Machine-learning estimates for real and hypothetical materials.

Q: What does ML-HSE give for a Te-on-Sb substitution (TeSb) in cubic zirconium rhodium antimonide (ZrRhSb) (F-43m, no. 216) (remark: further charges may be stable)?
A: The (0/+) CTL above the VBM is 1.50 eV.

Task: estimate the ML-r²SCAN result for tetragonal La-Y-Fe compound La3YFe4 (I-4m2, no. 119).
Answer: G 15.8 GPa